Estimates from a network trained on simulations for materials that may not exist (not calculations).

CuZn (110) on lithium niobate-type LiNbO₃ (11−20)
functional: ML-r2SCAN+rVV10 with HSE06 band edges
Ec − EF at the interface: 0.75 eV

junction between BaTiO₃ and LaScO₃ (substrate: Ba₀.₅Sr₀.₅HfO₃(001))
functional: an ML model of a dielectric-dependent hybrid with spin–orbit coupling
remark: this method failed a lab check
valence band discontinuity ΔEv (positive if higher in the first layer): 0.44 eV

Y31GaGe7Ir24 (I4/mmm)
functional: ML-r2SCAN meta-GGA
estimated band gap: 0.00 eV

HOSc₂ (I4₁/amd, #141)
functional: ML-r2SCAN meta-GGA
E_form: -1.83 eV/atom

amorphous Si67Ta28Sr5 oxide
functional: ML-HSE06 hybrid DFT
remark: a learned potential made the glass
estimated electronic gap counting tail states: 5.13 eV

LaNa₅O₁₆W₄ (211) surface (I4₁/a, #88), from the bulk band edges
functional: ML-HSE06 hybrid DFT
VBM depth below vacuum: 8.30 eV

β-Ga₂O₃ (010) covered by Nb₃Sn
functional: ML-r2SCAN with HSE06 band edges
remark: this method failed a lab check
Ec − EF at the interface: 0.38 eV

BeCu₃ReTi₃ (P4mm, #99)
functional: ML-r2SCAN meta-GGA
E_form: -0.20 eV/atom

B₂GeO₇Sr₂ (P-42₁m, #113)
functional: ML-r2SCAN meta-GGA
effective mass of a hole (m*h): 7.4 m₀

ordered In₀.₁₂₅Al₀.₈₇₅As (110) surface (F-43m, #216)
functional: ML-r2SCAN+rVV10
specific surface energy: 0.91 J/m2

bilayer AsCl3
functional: ML-r2SCAN+rVV10
remark: this method failed a lab check
interfacial work of separation: 0.168 J/m2

BMoNi (Cmcm, #63), B vacancy (V_B) diffusion, path: the easiest
functional: ML-r2SCAN on a learned potential's paths
Em: 1.44 eV